{"formula": "film of Tl(0001) on HfO2(110) (polar orthorhombic hafnia structure)", "xc": "ML-r2SCAN+rVV10", "remark": "this method failed a lab check", "ideal work of separation [J m-2]": 0.76}
{"formula": "film of Sr(001) on KCl(001) (rock salt structure)", "xc": "ML-r2SCAN+rVV10", "remark": "this method failed a lab check", "ideal work of separation [J m-2]": 0.19}
{"formula": "Mo(110) on LiF(110) (rock salt structure)", "xc": "ML-r2SCAN+rVV10", "remark": "this method failed a lab check", "ideal work of separation [J m-2]": 0.69}
{"formula": "Ti(0001) on CaO(110) (rock salt structure)", "xc": "ML-r2SCAN+rVV10", "remark": "this method failed a lab check", "ideal work of separation [J m-2]": 2.50}
{"formula": "film of CoAl(110) on Hf-ended SrHfO3(101) (orthorhombic perovskite structure)", "xc": "ML-r2SCAN+rVV10", "remark": "this method failed a lab check", "ideal work of separation [J m-2]": 1.58}
{"formula": "film of Rh(001) on Mo2C(111) (ζ-Fe2N structure)", "xc": "ML-r2SCAN+rVV10", "remark": "this method failed a lab check", "ideal work of separation [J m-2]": 4.59}
{"formula": "film of Au(111) on NbC(001) (rock salt structure)", "xc": "ML-r2SCAN+rVV10", "remark": "this method failed a lab check", "ideal work of separation [J m-2]": 1.81}
{"formula": "Sr(001) on RuSi(110) (caesium chloride structure)", "xc": "ML-r2SCAN+rVV10", "remark": "this method failed a lab check", "ideal work of separation [J m-2]": 1.92}
{"formula": "film of CuPd(110) on Ta2C(01−11) (anti-CdI2 structure)", "xc": "ML-r2SCAN+rVV10", "remark": "this method failed a lab check", "ideal work of separation [J m-2]": 3.81}
{"formula": "film of Y(0001) on Pt2Si(100) (ThH2 structure)", "xc": "ML-r2SCAN+rVV10", "remark": "this method failed a lab check", "ideal work of separation [J m-2]": 3.97}
{"formula": "film of NiAl(110) on TiSi2(001) (C54 structure)", "xc": "ML-r2SCAN+rVV10", "remark": "this method failed a lab check", "ideal work of separation [J m-2]": 3.11}
{"formula": "film of Rh(111) on ScPO4(100) (zircon structure)", "xc": "ML-r2SCAN+rVV10", "remark": "this method failed a lab check", "ideal work of separation [J m-2]": 0.84}
{"formula": "film of Sn(100) on YAlO3(001) (orthorhombic perovskite structure)", "xc": "ML-r2SCAN+rVV10", "remark": "this method failed a lab check", "ideal work of separation [J m-2]": 0.76}
{"formula": "film of Ca(001) on WO3(010) (monoclinic tungsten trioxide structure)", "xc": "ML-r2SCAN+rVV10", "remark": "this method failed a lab check", "ideal work of separation [J m-2]": 3.30}
{"formula": "film of Cu(001) on RuSi(110) (caesium chloride structure)", "xc": "ML-r2SCAN+rVV10", "remark": "this method failed a lab check", "ideal work of separation [J m-2]": 3.31}
{"formula": "Pt3Sn(111) on CaMoO4(001) (scheelite structure)", "xc": "ML-r2SCAN+rVV10", "remark": "this method failed a lab check", "ideal work of separation [J m-2]": 0.55}
{"formula": "In(101) on Ti-ended PbTiO3(100) (tetragonal perovskite structure)", "xc": "ML-r2SCAN+rVV10", "remark": "this method failed a lab check", "ideal work of separation [J m-2]": 0.69}
{"formula": "film of Ir(001) on TiSi-ended Ti5Si3(0001) (Mn5Si3 structure)", "xc": "ML-r2SCAN+rVV10", "remark": "this method failed a lab check", "ideal work of separation [J m-2]": 5.55}
{"formula": "Au(001) on CaO(001) (rock salt structure)", "xc": "ML-r2SCAN+rVV10", "remark": "this method failed a lab check", "ideal work of separation [J m-2]": 0.87}
{"formula": "film of Cu(001) on CaSnO3(001) (orthorhombic perovskite structure)", "xc": "ML-r2SCAN+rVV10", "remark": "this method failed a lab check", "ideal work of separation [J m-2]": 1.57}
{"formula": "Re(0001) on Co-ended CoSi(111) (FeSi structure)", "xc": "ML-r2SCAN+rVV10", "remark": "this method failed a lab check", "ideal work of separation [J m-2]": 4.33}
{"formula": "film of Hf(0001) on Ta-ended TaB2(0001) (aluminium diboride structure)", "xc": "ML-r2SCAN+rVV10", "remark": "this method failed a lab check", "ideal work of separation [J m-2]": 4.81}
{"formula": "Ru(0001) on KCl(110) (rock salt structure)", "xc": "ML-r2SCAN+rVV10", "remark": "this method failed a lab check", "ideal work of separation [J m-2]": 0.55}
{"formula": "film of Al3Sc(111) on LiTaO3(10−10) (lithium niobate structure)", "xc": "ML-r2SCAN+rVV10", "remark": "this method failed a lab check", "ideal work of separation [J m-2]": 1.21}